Mg2TeS (space group R3m, rhombohedral), point defect Ge_S; an ML model of the study of a defect (r2SCAN+rVV10, against HSE06's band edges) (remark: further charges may be stable); defect's formation energy in mid-gap, under the growth that favours it 2.23 eV
NbRhGe (space group F-43m), (100) surface; ML-r2SCAN; surface energy 2.48 J/m²
3C-SiC(001) covered by Hf5Si3; ML-r2SCAN; interface energy 1.95 J/m²
AgPtAsSe2 (space group P2/c, monoclinic); ML-r2SCAN+rVV10; formation energy -0.28 eV per atom
amorphous Ni80Ta20; ML-r2SCAN (remark: a learned potential made the glass); density 11.58 g/cm³
monolayer WS2 on Sc(10-10); ML-r2SCAN+rVV10 with HSE06 band edges (remark: this method failed a lab check); electron barrier 0.75 eV
Zn(0001) on top of rock salt-type KBr(110); ML-r2SCAN+rVV10 (remark: this method failed a lab check); work of separation 0.34 J/m²
CuAu(101) on HfO2(001) (tetragonal zirconia structure); ML-r2SCAN+rVV10 with HSE06 band edges; electron barrier 1.89 eV
Y5GeSe4 (space group C2/m, monoclinic); ML-r2SCAN+rVV10; bulk modulus 80 GPa
Zr6YAg2 (space group C2/m, monoclinic); ML-r2SCAN; estimated band gap 0.00 eV
Cd8S7Se (space group F-43m, cubic); ML-r2SCAN; electronic permittivity by r2SCAN 5.64
amorphous Si79Ti17Mg4 oxide; ML-r2SCAN (remark: a learned potential made the glass); formation energy -2.95 eV/atom
Ca3Al2As4 (space group C2/c, monoclinic), point defect Si_Al; ML-r2SCAN with HSE06 band edges (remark: further charges may be stable); transition level above valence band (0/-1) 1.40 eV
YHfNi21Sn5 (space group P4/mmm, tetragonal); ML-r2SCAN; plasma frequency 1.90 eV
interface of CdSe with CdS1−xSex (x = 0.625), strained to Zn0.125Cd0.875Se (001); ML-HSE06 + SOC (remark: this method failed a lab check); electron barrier from the first layer into the second 0.05 eV
GdAu3O6(001) slab (space group C2/c, monoclinic), from the bulk band edges; ML-HSE06; ionization potential 7.61 eV
Ir3Tl on a-ZrO2; ML-r2SCAN (remark: a learned potential made the glass); unrelaxed work of separation 0.58 J/m²
ML SnS supported on TiN(110); ML-r2SCAN+rVV10 with HSE06 band edges (remark: this method failed a lab check); electron barrier 1.05 eV
a-Te49S39Al12; ML-r2SCAN+rVV10 (remark: a learned potential made the glass); density 4.37 g/cm³
amorphous Ge49Sb22Te29; ML-HSE06 (remark: a learned potential made the glass); estimated gap without tail states 1.24 eV
monolayer ZrSe2 on Cu(110); ML-r2SCAN+rVV10 with HSE06 band edges (remark: this method failed a lab check); electron barrier 0.24 eV
Ba2NbF8 (space group Cm); ML-r2SCAN (remark: without LO-TO splitting); highest zone-center phonon frequency 581 cm⁻¹
GeGaS2 (space group Cc, monoclinic), point defect V_Ge; ML-r2SCAN with HSE06 band edges (remark: further charges may be stable); transition level above valence band (0/-1) 0.50 eV
C6H8CdFO3P (space group C2/c, monoclinic); ML-r2SCAN+rVV10; hole mass 4.5 m_e
interface of SrGeO3 with BiAlxGa1−xO3 (x = 0.75), strained to Sr0.5Ca0.5TiO3 (001); an ML model of a dielectric-dependent hybrid + SOC (remark: this method failed a lab check); electron barrier from the first layer into the second 1.46 eV
ML Bi2Te3 supported on In(101); ML-r2SCAN+rVV10; unrelaxed work of separation 0.46 J/m²
a-Al2O3-Y2O3-Sc2O3-SiO2 (13.2 mol% Y2O3, 11.3 mol% SiO2 and 10.4 mol% Sc2O3, balance Al2O3); ML-r2SCAN (remark: a learned potential made the glass); formation energy -3.27 eV/atom
Ag2GaCrF8 (space group Cmmm, orthorhombic); ML-r2SCAN+U+rVV10; estimated band gap 2.28 eV
ML PdSe2 supported on Al(111); ML-r2SCAN+rVV10; unrelaxed work of separation 2.28 J/m²
Sr2GeSe4 (space group P212121, orthorhombic); ML-r2SCAN+rVV10; formation energy -1.51 eV per atom
AlO(NO3) (space group Pca21, orthorhombic); ML-r2SCAN; mean electron effective mass 9.3 electron masses
interface of β-Ga2O3 with β-AlInxGa1−xO3 (x = 0.25), strained to β-Ga2O3 (−201); an ML model of a dielectric-dependent hybrid + SOC (remark: this method failed a lab check); electron barrier from the first layer into the second 0.64 eV